Estimated by a model fitted to DFT

Q: What does estimated HSE06 give for a complex of Al at an Y site and Sr replacing an Y atom in cubic Y2O3 (Ia-3) (remark: shallow levels aren't counted)?
A: The location of ε(-1/-2) above the valence band edge is 5.64 eV.

Q: What does estimated HSE06 give for the nearest-neighbour configuration of Ag occupying one Ge site and a single F atom replacing O in hexagonal GeO2 (remark: shallow levels aren't counted)?
A: The location of ε(0/-1) above the valence band edge is 2.28 eV.

Task: estimate the surrogate HSE06 result for B on Si's site next to interstitial F in 4H-SiC (remark: shallow levels aren't counted).
Answer: transition level above valence band (0/-2) 2.16 eV

Task: estimate the surrogate HSE06 result for the Zr_Ga substitutional defect with substitutional Be on the Ga site as its nearest neighbour in zinc-blende GaP (F-43m) (remark: shallow levels aren't counted).
Answer: 0/-1 thermodynamic level (from VBM) 2.12 eV

Task: estimate the ML-HSE06 result for substitutional F on the O sublattice next to Zr on the Al site in theta-Al2O3 (C2/m) (remark: shallow levels aren't counted).
Answer: +1/0 thermodynamic level (from VBM) 4.88 eV

Q: What does surrogate HSE06 give for the Sr-on-Hf substitution with a single W atom replacing Hf as its nearest neighbour in o-HfO2 (Pca21) (remark: shallow levels aren't counted)?
A: The -5/-6 level, VBM-referenced is 5.67 eV.

Task: estimate the ML-predicted HSE06 result for a complex of interstitial Cu and one B atom in place of a host Si atom at nearest-neighbour separation in quartz (SiO2) (P3221) (remark: shallow levels aren't counted).
Answer: thermodynamic charge transition level (+1/0) from the valence band 2.74 eV

Q: What does surrogate HSE06 give for the Cr interstitial as a nearest neighbour of the O monovacancy in wurtzite BeO (remark: shallow levels aren't counted)?
A: The transition level for +1/0 relative to the VBM is 5.71 eV.

Q: What does ML-HSE06 give for the Li_Ge-F_i pair in SiGe, ordered as zinc blende (the real alloy is random) (remark: shallow levels aren't counted)?
A: The transition level for 0/-1 relative to the VBM is 0.61 eV.

Q: What does surrogate HSE06 give for the Fe_Sn-Ga_Sn complex in alpha-SnO (remark: shallow levels aren't counted)?
A: The 0/-1 ionization level above the VBM is 0.59 eV.

Q: What does estimated HSE06 give for Y at a La site beside Mg replacing a La atom in hexagonal La2O3 (P-3m1) (remark: shallow levels aren't counted)?
A: The energy of the +1/-1 transition above the valence band top is 0.82 eV.

Task: estimate the ML-predicted HSE06 result for the Be_Ti substitutional defect and one Zn atom in place of a host Ti atom on neighbouring sites in anatase TiO2 (I41/amd) (remark: shallow levels aren't counted).
Answer: transition level above valence band (+1/0) 0.76 eV

Q: What does ML-estimated HSE06 give for the Cr_i-Ga_i pair in wurtzite GaN (remark: shallow levels aren't counted)?
A: The location of ε(+1/0) above the valence band edge is 3.06 eV.

Task: estimate the surrogate HSE06 result for a complex of Ge in place of one Si atom and a Cl atom at an interstitial site in silicon (remark: shallow levels aren't counted).
Answer: position of the +1/0 level above the VBM 1.07 eV

Q: What does estimated HSE06 give for B on Mo's site next to interstitial Fe in bulk 2H-MoS2 (remark: shallow levels aren't counted)?
A: The +1/0 level relative to the VBM is 0.15 eV.

Task: estimate the surrogate HSE06 result for interstitial Fe beside Mg replacing a Cu atom in cuprite Cu2O (remark: shallow levels aren't counted).
Answer: ε(+2/+1) referenced to the valence band edge 0.53 eV